Surrogate-model predictions

* monoclinic hafnium dioxide, complex formed by Nb substituting for Hf and an interstitial Be atom (Nb_Hf–Be_i): ML-estimated HSE06 (remark: shallow levels aren't counted) transition level above valence band (-1/-2) 5.61 eV